Estimates, from a fitted model

Each compound, then its ML-estimated band gap energy [electron volts]
GdVAs₂O₈ 2.5
Co₀.₉Zn₀.₁C₂S₂N₂ 3.2
Cs2Ce(PO4)2 (P21/c) 2.6
Nb₀.₀₅V₀.₉₅S₂ 0.63
Cu1.92O0.78N0.255As0.045 (Pn-3m) 2.2
Ag₂BaSiS₄ 2.4
EuScS₃ 1.4
Ta9VO25 3.7
RbInSi2S6 3.1
CaNd₀.₀₆Ce₁.₉₄S₄ 2.1
CoKS₂ 1.1
CeAs₃S₆ 1.5
Sb0.4Rb0.6YbSe2 1.2
InCr₀.₀₈Nb₀.₉₂O₄ (P2/c) 3.9
BaMnSe2 2.2
SnCdCu₂Cs₂S₆ 1.6
CaTm4Cd2B2O12 4.6
Ca2SiTe2O2 (P21/m) 2.4
ordered Sr₀.₅Ca₀.₅AlCN₃ (P1) 4.3
ZnSmCsS₃ (Cmcm) 3.2
Ba₀.₃Sr₀.₇AlBO₃F₂ 7.6
Li₂Ta₀.₂Nb₀.₈AgSe₄ 2.1
CsFe0.8Ga0.2I4 2.0
Cr₂Rb₃P₃S₁₂ 1.6